These calculated values have been blurred a little, so none is exact

| Crystal | Space group | Case | Functional | Result |
|---|---|---|---|---|
| 4H-SiC | - | S-Be pair (SC–BeSi) | approximate HSE | binding energy of the complex for neutral pair from neutral constituents (isolated defects minus complex) 7.17 eV |
| beta-Ga2O3 | C2/m | Si-Be pair (SiGa–BeGa) | approximate HSE | binding energy of the complex for Be(Ga)^{0} + Si(Ga)^{+1} -> (Be(Ga)–Si(Ga))^{+1} (isolated defects minus complex) -0.45 eV |